Estimated by a model fitted to DFT

ML-r²SCAN+rVV10 run on ZnGeP2 (101)/Sr2B2O5 (100) finished: work per unit area to separate the interface into two free surfaces = 0.83 J/m2
ML-r²SCAN+rVV10 run on BaSe (100)/Si (111) finished: work per unit area to separate the interface into two free surfaces = 0.95 J/m2
ML-r²SCAN+rVV10 run on PtIn2 (110)/NbP (001) finished: work per unit area to separate the interface into two free surfaces = 3.08 J/m2
ML-r²SCAN+rVV10 run on YB2 (10-10)/BiGaO3 (001) (remark: this method failed a lab check: work of separation) finished: work per unit area to separate the interface into two free surfaces = 2.13 J/m2
ML-r²SCAN+rVV10 run on Pd3S (110)/GdScO3 (001) (remark: this method failed a lab check: work of separation) finished: work per unit area to separate the interface into two free surfaces = 1.67 J/m2
ML-r²SCAN+rVV10 run on SrTl (100)/ZnGa2Te4 (100) (remark: this method failed a lab check: work of separation) finished: work per unit area to separate the interface into two free surfaces = 1.35 J/m2
ML-r²SCAN+rVV10 run on Be (0001)/Ti-ended Ti2AlC (0001) (remark: this method has passed no lab check, and failed one on pairs that react) finished: reversible work per unit area to separate the interface into two free surfaces = 4.43 J/m2
ML-r²SCAN+rVV10 run on I41/a CaZnF4(001) on P-1 HfZrO4(001) [baddeleyite (001)] finished: work per unit area to separate the interface into two free surfaces = 2.21 J/m2
ML-r²SCAN+rVV10 run on Pt3Si (110)/TiAl (101) finished: work per unit area to separate the interface into two free surfaces = 4.59 J/m2
ML-r²SCAN+rVV10 run on Pb (111)/CdF2 (110) (remark: this method failed a lab check: a work of adhesion's change between two substrates) finished: reversible work per unit area to separate the interface into two free surfaces = 0.65 J/m2
ML-r²SCAN+rVV10 run on Fe(110) on WO3(−101) (monoclinic tungsten trioxide structure) (remark: this method failed a lab check: a work of adhesion's change between two substrates) finished: reversible work per unit area to separate the interface into two free surfaces = 1.31 J/m2
ML-r²SCAN+rVV10 run on Al (100)/BeO (10-10) (remark: this method failed a lab check: work of separation) finished: work per unit area to separate the interface into two free surfaces = 0.66 J/m2